Estimated by a model fitted to DFT

* Cu2O (space group Pn-3m), nearest-neighbor pair of an extra, interstitial Cl atom and Cl substituting for O: estimated HSE06 binding energy (positive if they attract) (Fermi level at mid-gap) 0.99 eV
* beta-Ga2O3, Al on Ga's site next to Fe on Ga's site: ML-predicted HSE06 charge-conserving binding energy for Al_Ga(0) + Fe_Ga(-1) → Al_Ga–Fe_Ga(-1) 0.01 eV
* diamond-cubic Ge (space group Fd-3m), first-neighbour pair formed by substitutional S on the Ge site and P substituting for Ge: ML-estimated HSE06 pair binding energy at total charge +1 0.92 eV
* monoclinic HfO2, I on O's site next to interstitial Hf: estimated HSE06 binding energy associated with I_O(0) + Hf_i(0) → I_O–Hf_i(0) 1.07 eV